Machine-learning estimates, not calculations

Within ML-predicted r2SCAN+rVV10, a film of trigonal Tm2O2S (0001) on cubic CdTe (110) is found to have an ideal work of separation of 0.34 J/m^2.
a film of cubic Ti2C (100) on orthorhombic Rh2S3 (100) was studied in ML-predicted r2SCAN+rVV10 (remark: this method failed a lab check: work of separation), where its ideal work of separation equals 3.48 J/m^2.